Surrogate-model predictions

| compound | space group | case | theory | remark | result |
|---|---|---|---|---|---|
| hafnon, HfSiO4 | - | I on O's site next to Ti on Hf's site | surrogate HSE06 | shallow levels aren't counted | transition level below conduction band (-1/-2) 0.92 eV |
| sinoite (Si2N2O) | - | one Cd atom in place of a host Si atom immediately neighbouring the Ni interstitial | ML-estimated HSE06 | shallow levels aren't counted | ε(+1/0) measured down from the conduction band edge 5.74 eV |
| monoclinic ZrO2 | P21/c | nearest-neighbor pair of an oxygen atom at an interstitial site and interstitial fluorine | ML-HSE06 | shallow levels aren't counted | -1/-3 thermodynamic level below the CBM 2.61 eV |
| zinc-blende InP | - | Ti on the In sublattice and substitutional C on the In site on neighbouring sites | ML-estimated HSE06 | shallow levels aren't counted | CBM-referenced depth of ε(+2/+1) 0.58 eV |
| wurtzite ZnO | - | one N atom in place of a host O atom and an extra Fe atom between lattice sites on neighbouring sites | ML-predicted HSE06 | shallow levels aren't counted | +1/0 thermodynamic level below the CBM 0.48 eV |
| bixbyite In2O3 | - | one Ca atom in place of a host In atom immediately neighbouring one Hf atom in place of a host In atom | ML-estimated HSE06 | shallow levels aren't counted | energy of the +1/0 transition below the conduction band bottom 2.28 eV |
| bulk hexagonal BN | - | complex of iodine replacing a nitrogen atom and a hydrogen atom at an interstitial site | estimated HSE06 | shallow levels aren't counted | transition level below conduction band (+3/+1) 4.97 eV |
| wurtzite AlN | P63mc | complex of Ta substituting for Al and interstitial Be | surrogate HSE06 | shallow levels aren't counted | charge transition level (-1/-2) below the conduction band minimum 0.2 eV |
| sapphire (Al2O3) | - | complex of substitutional tin on the aluminum sublattice and a missing aluminum atom | surrogate HSE06 | shallow levels aren't counted | distance of the +2/+1 level below the conduction band 7.55 eV |
| diamond-cubic Ge | - | nearest-neighbour configuration of B substituting for Ge and Cr at an interstitial site | estimated HSE06 | shallow levels aren't counted | transition level below conduction band (+1/0) 0.44 eV |
| CaF2 | Fm-3m | one La atom in place of a host Ca atom and Ga substituting for Ca side by side | ML-HSE06 | shallow levels aren't counted | 0/-1 level below the conduction band minimum 0.71 eV |
| monoclinic HfO2 | P21/c | nearest-neighbour pair of Te substituting for O and Ba substituting for Hf | ML-HSE06 | shallow levels aren't counted | 0/-2 transition level relative to the CBM (downward) 2.96 eV |
| cubic ZnS | - | Nb in place of one Zn atom next to a Cr_i interstitial | ML-predicted HSE06 | shallow levels aren't counted | +2/+1 level below the conduction band minimum 1.89 eV |
| rutile GeO2 | P42/mnm | single Ti atom replacing Ge and Fe on the Ge sublattice on neighbouring sites | estimated HSE06 | shallow levels aren't counted | +1/0 level below the conduction band minimum 3.01 eV |
| 4H-SiC | P63mc | interstitial Co atom next to Be substituting for C | ML-estimated HSE06 | shallow levels aren't counted | 0/-1 thermodynamic level below the CBM 1.31 eV |
| C | Fd-3m | interstitial C beside a Sc atom occupying a C site | ML-HSE06 | shallow levels aren't counted | +2/+1 transition level relative to the CBM (downward) 4.2 eV |